A fitted model's guesses for real and hypothetical materials.

Calculations on MgCu4Ge12 in Pm with ML-r²SCAN yield a resistivity ρ at 300 K of 43.9 μΩ cm.